A fitted model's guesses for possibly hypothetical materials.

| Formula | Space group | Case | Theory | Remark | Result |
|---|---|---|---|---|---|
| Cs2Mg3H8 | C2/m, No. 12 | H vacancy defect (VH) | ML-HSE06 hybrid DFT | further charges may be stable | (1+/0) donor level above the valence band 2.83 eV |
| TaC(100)/1L-PtS2 | - | - | ML-r2SCAN+rVV10 with HSE06 band edges | this method failed a lab check | n-type Schottky barrier height 0.75 eV |